Learned estimates of DFT results for materials that may not exist (not first-principles results):

Formula & Symmetry & Case & Theory & Remark & Result \\
\hline
Ca4In16Fe4Ni2Pt & P4/mmm & - & ML-r2SCAN meta-GGA & - & intraband plasma frequency 2.50 eV \\
amorphous nickel-molybdenum (72 at.% Ni and 28 at.% Mo) & - & - & ML-r2SCAN meta-GGA & a learned potential made the glass & formation energy per atom (E_form) 0.11 eV/atom \\
amorphous SiO2/HfO2 with a mixed-oxide dipole layer (75% Zr, 25% Ge) & - & - & ML-r2SCAN meta-GGA & a learned potential made the glass; this method failed a lab check; the HfO2 is largely crystalline & Vt shift -0.095 V \\
Y2MgLa2 & P4/mbm & - & ML-r2SCAN meta-GGA & - & estimated bandgap 0.00 eV \\
Cu2BS3 & Cc & - & ML-r2SCAN, quasi-harmonic to first order & - & mean linear thermal expansion coefficient at room temperature from r2SCAN 8.7 10⁻⁶/K \\
La2Sb & I4/mmm & - & ML-r2SCAN meta-GGA & - & enthalpy of formation -1.07 eV/atom \\
a-Al0.6Ca0.4O1.3/4H-SiC stack & - & - & ML-r2SCAN with hybrid band edges & a learned potential made the glass; this method failed a lab check & conduction-edge offset (barrier for electrons) 0.65 eV \\
melt-quenched amorphous Si23.5Al7.3Ti3.8O65.5 & - & - & ML-HSE06 hybrid DFT & a learned potential made the glass & estimated E_gap (incl. tail states) 4.62 eV \\
In5AuSn3 & P63/mcm & - & ML-r2SCAN meta-GGA & - & bulk elastic modulus 50.1 GPa \\
Th2PoCSeBr2 & P-6 & - & ML-r2SCAN+rVV10 & - & bulk elastic modulus 36.3 GPa \\
GdI2Br & C2/m & - & ML-r2SCAN+rVV10 & - & enthalpy of formation -1.75 eV/atom \\
BaZrTeO6 & P-31c & - & ML-r2SCAN meta-GGA & - & mean κ_lat at room temperature with no phonon–isotope scattering (r2SCAN phonon BTE) 3.9 W/m·K \\
bilayer Sc2CCl2 & - & - & ML-r2SCAN+rVV10 & this method failed a lab check & work of adhesion 0.219 J/m2 \\
NdNiGe & I41md & - & ML-r2SCAN meta-GGA & 4f levels left out & estimated bandgap 0.00 eV \\
BaGe2P2 & P42mc & - & ML-HSE06 hybrid DFT & - & estimated bandgap 1.17 eV \\
RuC2BrClO2 & P21212 & - & ML-r2SCAN and HSE06 & - & ε(0) 4.69 \\
BTe2At6Br3 & P2/m & (021) face & ML-r2SCAN+rVV10 & - & ionisation energy 5.99 eV \\
NdSbO4 & P21/c & - & ML-r2SCAN meta-GGA & - & effective mass of holes 4.5 m_0 \\
Y2Ru2O7 & C2/m & (001) face & ML-r2SCAN meta-GGA & - & ionisation energy 4.90 eV \\
amorphous Ge46Sb6Se48 & - & - & ML-r2SCAN+D3 & a learned potential made the glass & formation energy per atom (ΔEf) -0.10 eV/atom \\
Cd3(AsO4)2 & P21/c & (100) surface, from the bulk band edges & ML-r2SCAN meta-GGA & - & ionisation energy 7.48 eV \\
CaTa3 & Fm-3m & (210) face & ML-r2SCAN meta-GGA & - & surface formation energy 1.03 J/m2 \\
La0.5Bi0.5Al0.5Sc0.5O3/Ba0.5Ca0.5Hf0.75Ge0.25O3 on LaScO3(001) & - & - & an ML model of a dielectric-dependent hybrid+SOC & this method failed a lab check & conduction-band edge of the second layer above that of the first layer 1.28 eV \\
Hf(0001) on BaO-ended BaZrO3(001) (cubic perovskite structure) & - & - & ML-r2SCAN+rVV10 with HSE06 band edges & - & n-SBH 0.47 eV \\